Surrogate-model predictions

compound	space group	system	theory	remark	result
monoclinic HfO2	P21/c	Sn on the Hf site beside Re on the Hf site	ML-HSE06	shallow levels aren't counted	transition level below conduction band (-3/-4) 0.16 eV
α-quartz SiO2	-	Sc on Si's site next to a vacancy of Si	ML-HSE06	-	binding energy for all-neutral constituents 2.88 eV
4H-SiC	P63mc	Cu_i defect paired with F at a site normally held by C at nearest-neighbour distance	surrogate HSE06	-	equilibrium binding energy at the conduction band's bottom 2.03 eV
monoclinic ZrO2	P21/c	nearest-neighbor pair of Ta in place of one Zr atom and Fe substituting for Zr	ML-HSE06	-	binding energy (positive if they attract) (between neutral defects) 3.6 eV
θ-Al2O3	-	Y atom occupying an Al site beside Fe replacing an Al atom	ML-HSE06	-	equilibrium binding energy at the conduction band's bottom 0.3 eV